Neural-network predictions for known or invented materials (not first-principles results):

## SrCaPtZn [Fmm2]
ML-r2SCAN results
bulk modulus: 40.1 GPa

## C17H13FO4Te [P-1]
ML-r²SCAN+rVV10 results
predicted band gap: 2.92 eV

## stack with a mixed oxide of tin (75%) and vanadium (25%) between amorphous SiO2 and amorphous HfO2
ML-r2SCAN results
remark: a learned potential made the glass; this method failed a lab check; the HfO2 is largely crystalline
threshold shift: -0.080 V

## Ga0.5625In0.4375P/In0.5Al0.0625Ga0.4375As (substrate: InP(110))
ML-HSE06 + SOC results
remark: this method failed a lab check
hole barrier from the first layer into the second: -0.24 eV

## Sr3TeO4I2 [Amm2], (001) surface
ML-r2SCAN results
surface energy: 0.19 J/m²

## lithium zinc germanate [Pmn21], single Li ↔ Zn site swap, charge: 0
ML-r2SCAN results
energy to exchange two nearby atoms: 0.87 eV

## amorphous Sr0.43Si0.41Mg0.16O1.043N0.245
ML-r2SCAN results
remark: a learned potential made the glass
formation energy: -2.73 eV/atom

## Ga2Mn2O7 [Fd-3m], Ga_i diffusion, ion charge: 3, path: the easiest
ML-HSE06 on a learned potential's paths results
migration barrier: 1.15 eV